Surrogate-model predictions

We ran surrogate HSE06 on O substituting for N paired with Hf occupying one Ga site at nearest-neighbour distance in wurtzite GaN (remark: shallow levels aren't counted) and found that its +2/0 level relative to the VBM is 3.06 eV.

We ran ML-estimated HSE06 on the Ca_Hf-Co_i pair in monoclinic HfO2 and found that its binding energy (positive if they attract) (Fermi level at the conduction band's bottom) is 0.07 eV.

We ran ML-HSE06 on an extra, interstitial hydrogen atom beside carbon in place of one oxygen atom in wurtzite ZnO (P63mc) and found that its association energy for C_O(+2) + H_i(+1) → C_O–H_i(+3) is -0.4 eV.

When a B_Ti substitution paired with a Li atom occupying a Ti site in tetragonal SrTiO3 is calculated with ML-predicted HSE06, the charge-neutral pair binding energy is 1.09 eV.

We ran ML-HSE06 on a Te atom occupying a P site beside a Sb_Ga substitution in zinc-blende GaP and found that its neutral binding energy is 0.24 eV.

We ran ML-predicted HSE06 on the Cu_Zr-Si_O complex in monoclinic ZrO2 (P21/c) and found that its binding energy (positive if they attract) (Cu_Zr(-2) + Si_O(0) → Cu_Zr–Si_O(-2)) is 2.66 eV.

We ran surrogate HSE06 on the 1NN complex of the Na-on-Al substitution with substitutional Mg on the Al site in corundum (Al2O3) (remark: shallow levels aren't counted) and found that its transition level for +1/0 relative to the VBM is 0.72 eV.

When B substituting for N next to Sn in place of one B atom in h-BN is calculated with ML-HSE06, the binding energy (positive if they attract) (B_N(-2) + Sn_B(-1) → B_N–Sn_B(-3)) is 0.62 eV.

We ran ML-estimated HSE06 on substitutional Mo on the Sc site directly beside the Zn-on-Sc substitution in cubic Sc2O3 (Ia-3) and found that its pair binding energy for a Fermi level at the conduction band's bottom is -0.23 eV.

We ran estimated HSE06 on one Be atom in place of a host Zr atom adjacent to Ca on the Zr sublattice in HfZrO4 (Pc) (an ordered alloy) and found that its neutral binding energy is 1.7 eV.

We ran ML-HSE06 on the B_Zn-C_i pair in zinc-blende ZnS (remark: shallow levels aren't counted) and found that its CBM-referenced depth of ε(+3/+2) is 2.88 eV.

When Ga substituting for In directly beside interstitial N in cubic In2O3 is calculated with ML-HSE06, the binding energy (positive if they attract) (Ga_In(0) + N_i(0) → Ga_In–N_i(0)) is 0.42 eV.

We ran ML-estimated HSE06 on the Fe_i defect immediately neighbouring the V_W defect in bulk 2H-WS2 and found that its binding energy (attraction positive) for v_W(-1) + Fe_i(+1) → v_W–Fe_i(0) is 2.54 eV.

We ran ML-HSE06 on a C_La substitution paired with sulfur substituting for oxygen in rhombohedral LaAlO3 and found that its binding energy of the pair in charge state -5 is 1.63 eV.

We ran ML-HSE06 on the first-neighbour pair formed by Na occupying one Si site and the Sn-on-Si substitution in β-Si3N4 and found that its binding energy when E_F lies at mid-gap is 0.02 eV.

We ran ML-estimated HSE06 on Nb on Sn's site next to Si on Sn's site in rutile SnO2 and found that its energy released by the reaction Nb_Sn(+1) + Si_Sn(0) → Nb_Sn–Si_Sn(+1) is 0.23 eV.

We ran ML-estimated r2SCAN on the Ni_Si–V_Si complex carrying total charge +1 in silicon and found that its migration barrier is 1.16 eV.

When an arsenic-for-silicon substitution complexed with a vanadium interstitial in low quartz (SiO2) is calculated with ML-predicted HSE06 hybrid DFT, the Eb for (As_Si–vanadium_i)^1- formed from As_Si^1- + vanadium_i^0 (positive = bound) is 1.41 eV.

We ran ML-predicted HSE06 on the Zn_Ga substitutional defect paired with a single Ta atom replacing Ga at nearest-neighbour distance in zinc-blende GaAs and found that its binding energy at E_F = the conduction band's bottom is 0.07 eV.

When the +1 state of Zr_C–V_C pair in 3C-SiC is calculated with estimated r2SCAN, the migration barrier is 4.95 eV.

We ran ML-HSE06 on W substituting for Cu and Na at a site normally held by Cu on neighbouring sites in cuprite Cu2O (remark: shallow levels aren't counted) and found that its position of the 0/-1 level above the VBM is 1.99 eV.

We ran surrogate HSE on a pair made of vanadium in an interstitial position and a Zr dopant on an Al site in AlN and found that its E_bind for neutral defects (positive if bound) is 1.43 eV.

When interstitial Ca atoms, q = +2 in LiTaO3 (R3c) (rhombohedral) is calculated with ML-predicted r2SCAN, the migration barrier is 2.06 eV.

We ran ML-estimated HSE06 on C in place of one O atom next to S at an O site in HfSiO4 (I41/amd) and found that its binding energy, neutral complex from neutral partners is 1.38 eV.

We ran ML-predicted HSE06 on one Sb atom in place of a host Ge atom adjacent to one Be atom in an interstitial position in germanium and found that its equilibrium binding energy at the conduction band's bottom is 0.35 eV.

We ran ML-estimated HSE06 on the Hf-on-La substitution immediately neighbouring Sn on the La sublattice in A-La2O3 (remark: shallow levels aren't counted) and found that its transition level above valence band (-2/-4) is 5.03 eV.

We ran ML-predicted HSE06 on the C_As-Fe_i pair in cubic BAs (F-43m) and found that its energy lowering upon pairing, C_As(-1) + Fe_i(+2) → C_As–Fe_i(+1) is 1.67 eV.